Machine-learning estimates (not calculations).

[ML-DFT-r2SCAN] Mn3VSe6 (space group R-3) (remark: without LO-TO splitting): ω_max(Γ) = 249 cm⁻¹
[ML-r2SCAN+rVV10] cubic NiO(100) grown on tetragonal CoSn2(101) (remark: this method failed a lab check): work per unit area to separate the interface into two free surfaces = 1.01 J/m2
[ML-r2SCAN+rVV10] Re(0001) bonded to anti-rutile-type Ti2N(111) (remark: this method failed a lab check): reversible work per unit area to separate the interface into two free surfaces = 3.87 J/m2
[ML-r2SCAN with HSE06's shift] amorphous Si75Mg25 oxynitride with 47% N (remark: a learned potential made the glass; this method failed a lab check): predicted optical gap E_opt from Tauc extrapolation = 5.15 eV